# Output of a DFT surrogate for known or invented materials (not simulated directly)

[ML-r2SCAN+rVV10 with HSE06 band edges] tetragonal CaHI (001)/tetragonal Ga2AsP (100) [zincblende (110)]: valence offset (film less substrate) = -1.53 eV
[ML-DFT-r2SCAN] Ti6Mn4Ga2Cu9 (I4mm, tetragonal): estimated band gap = 0.00 eV
[ML-r2SCAN+rVV10] a-Te52Y29Se19 (remark: a learned potential made the glass): density = 5.38 g/cm³
[ML-r2SCAN+rVV10 with HSE06 band edges] InGaAlN3 (C2/m, monoclinic), Sn atom occupying an In lattice site, under the most favorable growth conditions for the defect (remark: further charges may be stable): formation energy with Fermi level in mid gap = -0.39 eV